These calculated values have been blurred a little, so none is exact.

According to approximate PBE0, the E<sub>b</sub> (C<sub>Al</sub><sup>+</sup> + Zn<sub>Al</sub><sup>0</sup> -> (C<sub>Al</sub>-Zn<sub>Al</sub>)<sup>+</sup>, positive if bound) for a defect pair of a C dopant on an Al site and a Zn dopant on an Al site in sapphire (Al<sub>2</sub>O<sub>3</sub>) equals 1.18 eV.
What does approximate HSE06 give for the E<sub>b</sub> (O<sub>N</sub><sup>+</sup> + V<sub>Ga</sub><sup>3-</sup> -> (O<sub>N</sub>-V<sub>Ga</sub>)<sup>2-</sup>, positive if bound) of a defect pair of an O dopant on a N site and a Ga vacancy in wurtzite GaN? 2.34 eV.
Entry for a defect pair of a Ge dopant on a La site and a N dopant on an O site in A-type La<sub>2</sub>O<sub>3</sub> (remark: some electrons of Ge_La–N_O(-4) may be the host's own): approximate PBE0 E<sub>b</sub> (Ge<sub>La</sub><sup>3-</sup> + N<sub>O</sub><sup>-</sup> -> (Ge<sub>La</sub>-N<sub>O</sub>)<sup>4-</sup>, positive if bound) = 0.7 eV.
The approximate PBE0 number for the E<sub>b</sub> (Sn<sub>Ga</sub><sup>+</sup> + V<sub>In</sub><sup>0</sup> -> (Sn<sub>Ga</sub>-V<sub>In</sub>)<sup>+</sup>, positive if bound) of a defect pair of a Sn dopant on a Ga site and an In vacancy in ZnGaInO<sub>4</sub> (P2/m, #10, atomically ordered alloy) (remark: the host may rearrange around Sn_Ga–v_In(+1); Sn_Ga–v_In can rearrange into a lower defect; the host may rearrange around v_In(0)) is 0.09 eV.
For the E<sub>b</sub> (N<sub>O</sub><sup>-</sup> + V<sub>O</sub><sup>2+</sup> -> (N<sub>O</sub>-V<sub>O</sub>)<sup>+</sup>, positive if bound) of N on O's site next to a vacancy of O in wurtzite ZnO (P63mc), approximate PBE0 yields about 0.98 eV.
Going by approximate r2SCAN, the E<sub>b</sub> (S<sub>N</sub><sup>+</sup> + V<sub>Al</sub><sup>0</sup> -> (S<sub>N</sub>-V<sub>Al</sub>)<sup>+</sup>, positive if bound) for a defect pair of a S dopant on a N site and an Al vacancy in w-AlN (remark: S_N–v_Al can rearrange into a lower defect; v_Al can rearrange into a lower defect) should be about 2.02 eV.
With approximate HSE06, the E<sub>b</sub> (In<sub>Sn</sub><sup>-</sup> + V<sub>O</sub><sup>0</sup> -> (In<sub>Sn</sub>-V<sub>O</sub>)<sup>-</sup>, positive if bound) for a defect pair of an In dopant on a Sn site and an O vacancy in romarchite (SnO) is 0.4 eV.
Turning to a defect pair of a substitutional C impurity and a substitutional Ge impurity in diamond cubic Si, the approximate HSE06 E<sub>b</sub> (Fermi energy at the conduction band edge, positive if bound) amounts to 0.18 eV.
